Estimated by a model fitted to DFT

We ran ML-r2SCAN+rVV10 on the TiGa3(001) (I4/mmm)/Ta5N6(0001) (P63/mcm) interface and found that its interface separation energy is 2.5 J/m².
We ran ML-r2SCAN+rVV10 on TiAl(101) on top of TaN-ended Ta2N(10−11) (remark: this method has passed no lab check, and failed one on pairs that react) and found that its work of interfacial separation per unit area is 3.1 J/m².
When Sr(111) on top of NaTaO3(010) is calculated with ML-r2SCAN+rVV10 (remark: this method failed a lab check: a work of adhesion's change between two substrates), the work of interfacial separation per unit area is 1 J/m².
We ran ML-r2SCAN+rVV10 on the Hf5Si3(10-11) (P63/mcm)/TiSi2(111) (Fddd) interface and found that its interface separation energy is 3.4 J/m².
When the TiC(100) (Fm-3m)/Ga2Te5(121) (I4/m) interface is calculated with ML-r2SCAN+rVV10 (remark: this method failed a lab check: work of separation), the interface separation energy is 0.7 J/m².
When the PdAs2(100) (Pa-3)/LaSe(100) (Fm-3m) interface is calculated with ML-r2SCAN+rVV10, the interface separation energy is 2.1 J/m².
When P6/mmm YB2(11-20) on Cmcm Hf3AlN(010) is calculated with ML-r2SCAN+rVV10, the interface separation energy is 3.1 J/m².
When the YScO3(001) (Pnma)/Sm2O2Se(01-11) (P-3m1) interface is calculated with ML-r2SCAN+rVV10, the interface separation energy is 1.3 J/m².
We ran ML-r2SCAN+rVV10 on the NiGe(101) (Pnma)/YIr2(110) (Fd-3m) interface and found that its interface separation energy is 3.8 J/m².
When Im-3m Li(100) on Ia-3 In2O3(110) is calculated with ML-r2SCAN+rVV10 (remark: this method failed a lab check: work of separation), the interface separation energy is 2.6 J/m².
When C2/m TaSb2(20-1) on Fd-3m HfW2(110) is calculated with ML-r2SCAN+rVV10, the interface separation energy is 3.3 J/m².
We ran ML-r2SCAN+rVV10 on Pnna BiNbO4(010) on P-3m1 Er2O2Se(01-11) and found that its interface separation energy is 0.4 J/m².
When P6/mmm TaB2(0001) on I-42d ZnGeP2(101) is calculated with ML-r2SCAN+rVV10 (remark: this method failed a lab check: work of separation), the interface separation energy is 3.1 J/m².
When the NbP(001) (I41md)/Co2MnAl(110) (Fm-3m) interface is calculated with ML-r2SCAN+rVV10, the interface separation energy is 4.2 J/m².
When the NbSi2(0001) (P6222)/Pb(111) (Fm-3m) interface is calculated with ML-r2SCAN+rVV10, the interface separation energy is 1.7 J/m².
We ran ML-r2SCAN+rVV10 on the MgTe2(110) (Pa-3)/Li2S(110) (Fm-3m) interface and found that its interface separation energy is 0.5 J/m².